Estimated by a model fitted to DFT

crystal; theory; remark; ideal work of separation [J m-2]
cubic YbIn (111) deposited on tetragonal SnO (001); estimated r2SCAN+rVV10; this method failed a lab check: work of separation; 0.75
cubic Cu3Au (100) deposited on hexagonal MoC (10-11); estimated r2SCAN+rVV10; -; 3.37